- ZrNbAl2CuRh in R3m, rhombohedral: ML-DFT (r2SCAN) plasma frequency 2.9 eV